These calculated values have been blurred a little, so none is exact

crystal; space group; case; theory; remark; result
gallium antimonide; F-43m; boron–vacancy pair moving on the gallium sublattice, zinc-blende, q=-3; approximate DFT-HSE06; -; migration barrier (in all three dimensions) 2.76 eV
AlN; P63mc; He migration by the interstitial mechanism, wurtzite, charge 0; approximate DFT-HSE06; -; migration barrier (along [0 0 1]) 2.1 eV
magnesium oxide; Fm-3m; carbon–vacancy pair moving on the oxygen sublattice, rock-salt, q=-2; approximate DFT-r2SCAN; -; migration barrier (in all three dimensions) 4.54 eV
lanthanum aluminate; R-3c; migration of the potassium interstitial, rhombohedral, q=+1; approximate DFT-HSE06; -; migration barrier (in all three dimensions) 1.26 eV
silicon; Fd-3m; migration of the fluorine interstitial, diamond-cubic, q=-1; approximate DFT-HSE06; -; migration barrier (in all three dimensions) 0.86 eV
strontium titanate; I4/mcm; migration of the antimony interstitial, tetragonal, q=+3; approximate DFT-r2SCAN; At the highest saddle the closed shell isn't the lowest electronic state; migration barrier (in all three dimensions) 1.88 eV
boron arsenide; F-43m; migration of the germanium interstitial, zinc-blende, q=+2; approximate DFT-r2SCAN; In r2SCAN a form with the displaced host atom further from the guest, or the host further rearranged, lies up to 0.7 eV below the lowest compact form; migration barrier (in all three dimensions) 2.12 eV
zinc telluride; F-43m; migration of the nitrogen interstitial, zinc-blende, q=-1; approximate DFT-r2SCAN; The final single points moved r2SCAN's barrier by +0.13 eV, so it depends on the k-points, or on which electronic state a run finds; migration barrier (in all three dimensions) 1.18 eV
germanium dioxide; P42/mnm; chlorine–vacancy pair moving on the oxygen sublattice, rutile, q=+1; approximate DFT-r2SCAN; -; migration barrier (in all three dimensions) 4.13 eV
alumina; C2/m; migration of the carbon interstitial, θ-phase, q=-2; approximate DFT-HSE06; -; migration barrier (along [0 1 0]) 1.58 eV
lanthanum oxide; P-3m1; migration of the boron interstitial, hexagonal, q=-1, unpaired electrons: 2; approximate DFT-r2SCAN; "If the spin changes on the way, to 0 unpaired electrons, the barrier in r2SCAN could be as low as 1.32 eV; If the spin changes on the way, to 0 unpaired electrons, the barrier in HSE06 could be as low as 1.39 eV"; migration barrier (within the (0 0 1) plane) 1.84 eV
gallium nitride; P63mc; migration of the beryllium interstitial, wurtzite, q=+2; approximate DFT-r2SCAN; -; migration barrier (within the (0 0 1) plane) 1.17 eV